Surrogate-model predictions for materials that may not exist

an ML model of the study of a defect (r2SCAN+rVV10, against HSE06's band edges, with one trapped carrier's self-interaction removed) predicts that Ag_i in BeGe3S4 (P-43m, no. 215) (remark: further charges may be stable) has a defect's formation energy in mid-gap, under the growth that favours it of 1.64 eV.
an ML model of the study of a defect (r2SCAN, against HSE06's band edges) predicts that H_i in scandium disilicate (Fd-3m, no. 227) (remark: further charges may be stable) has a defect's formation energy in mid-gap, under the growth that favours it of 1.81 eV.
ML-r2SCAN with HSE06 band edges gives Au on Al's site in Ca3Al2TiSn2O12 (I41/acd) (in the growth that favours it most) (remark: further charges may be stable) a formation energy with Fermi level in mid gap of 2.51 eV.
ML-r2SCAN+rVV10 with HSE06 band edges gives Au_Sn in Zn2SnSe4 (I-4, no. 82) (in the growth that favours it most) (remark: further charges may be stable) a formation energy with Fermi level in mid gap of 1.94 eV.
ML-r2SCAN+rVV10 with HSE06 band edges gives F on Te's site in CuGaTe2 (I-42d) (in the growth that favours it most) (remark: further charges may be stable) a formation energy with Fermi level in mid gap of 2.16 eV.
ML-r2SCAN with HSE06 band edges predicts that P on O's site in CaO (Fm-3m) (in the growth that favours it most) (remark: further charges may be stable) has a formation energy with Fermi level in mid gap of 3.66 eV.
ML-r2SCAN with HSE06 band edges predicts that Sm_Y in Y6TeO12 (R-3, no. 148) (in the growth that favours it most) (remark: further charges may be stable) has a formation energy with Fermi level in mid gap of 0.09 eV.
an ML model of the study of a defect (r2SCAN, against HSE06's band edges) predicts that As_Ge in GaGeO3 (P-31m, no. 162) (remark: further charges may be stable) has a defect's formation energy in mid-gap, under the growth that favours it of 1.09 eV.
an ML model of the study of a defect (r2SCAN+rVV10, against HSE06's band edges) gives N_i in MgHg2Te3 (Cc, no. 9) (remark: further charges may be stable) a defect's formation energy in mid-gap, under the growth that favours it of 3.98 eV.
ML-r2SCAN with HSE06 band edges gives Al_Mg in monoclinic barium magnesium disilicate (in the growth that favours it most) (remark: further charges may be stable) a formation energy with Fermi level in mid gap of -1.25 eV.
ML-r2SCAN with HSE06 band edges predicts that V_Se in MgZn4Se5 (Cmc2_1, no. 36) (in the growth that favours it most) (remark: further charges may be stable) has a formation energy with Fermi level in mid gap of 2.00 eV.
ML-r2SCAN with HSE06 band edges gives In_Ge in Zn6Ge5 (R-3c, no. 167) (in the growth that favours it most) (remark: further charges may be stable) a formation energy with Fermi level in mid gap of 0.57 eV.
ML-r2SCAN with HSE06 band edges predicts that Na_Ca in calcium indium sulfide (Cccm, no. 66) (in the growth that favours it most) (remark: further charges may be stable) has a formation energy with Fermi level in mid gap of 0.30 eV.
ML-r2SCAN+rVV10 with HSE06 band edges gives Hf_Ba in BaAl2Te4 (P4/nbm, no. 125) (in the growth that favours it most) (remark: further charges may be stable) a formation energy with Fermi level in mid gap of 2.00 eV.
an ML model of the study of a defect (r2SCAN, against HSE06's band edges) gives H_i in SrCa2O3 (P-3m1, no. 164) (remark: further charges may be stable) a defect's formation energy in mid-gap, under the growth that favours it of 1.26 eV.
ML-r2SCAN with HSE06 band edges predicts that Mg_Cu in Cu2CdSiTeSe3 (Cm, no. 8) (in the growth that favours it most) (remark: further charges may be stable) has a formation energy with Fermi level in mid gap of 0.80 eV.